The Ba–Sr exchange defect in BaIr₄Sr₆ (I4̄2m) (charge: 0) was studied in ML-r²SCAN, where its E_f (close antisite pair) equals 0.1 eV.

Within ML-r2SCAN+rVV10, ZnInBSe3S (P1) is found to have a modulus of elasticity in shear of 28 GPa.

Os(0001) on VSi-ended V3Si(001) (A15 structure) was studied in ML-r2SCAN+rVV10 (remark: this method failed a lab check), where its work of separation (WoS) equals 5.3 J/m^2.

Ba₃₅PdO₃₆ (Amm2) was studied in ML-r²SCAN, where its modulus of elasticity in shear equals 32 GPa.

A Ni atom occupying a Cu lattice site (Ni_Cu) in Cu₃VS₄ (P4̄3m) was studied in ML-r2SCAN with HSE06 band edges (remark: further charges may be stable), where its (1+/0) defect level above the top of the valence band equals 0.4 eV.

Y₁₁MnLa₂₀O₄₈ (C2) was studied in ML-r2SCANh, where its estimated band gap equals 2.8 eV.

CsCdAgSnTe₄ (Cmcm) was studied in ML-r2SCAN+rVV10, where its formation enthalpy equals -0.5 eV per atom.

CuNiO₂ (P2/m) was studied in ML-r²SCAN, where its m_h* equals 1.6 m₀.